| compound | symmetry | case | method | remark | result |
|---|---|---|---|---|---|
| Cmcm Zr3AlN(010) on P63mc AlN(11-20) | - | - | ML-r2SCAN+rVV10 with HSE06 band edges | this method failed a lab check | φBn 2.50 eV |
| Ru(11-20)/1L-Sb2Te3 junction | - | - | ML-r2SCAN+rVV10 with HSE06 band edges | this method failed a lab check | φBn -0.09 eV |
| W65Ti35 amorphous alloy (at.%) | - | - | ML-DFT (r2SCAN) | a learned potential made the glass | formation energy 0.26 eV atom⁻¹ |
| Sc6Hf21C25 | #166 | - | ML-DFT (r2SCAN) | - | ωp 2.86 eV |
| Sc2AlGaO6 | #150 | - | ML-hybrid DFT (HSE06) | - | optical dielectric constant 3.81 |
| Ba2Ca(BO3)2 | #12 | P replacing O (PO) | ML-r2SCAN with HSE06 band edges | further charges may be stable | trap level Et − Ev (0/−) 3.15 eV |
| a-Zr27Te41Se23S9 (at.%) | - | - | ML-r2SCAN+rVV10 | a learned potential made the glass | formation energy -0.71 eV atom⁻¹ |
| MnGa2TeS3 | #1 | - | ML-DFT (r2SCAN) | - | CBM effective mass 1.48 m_e |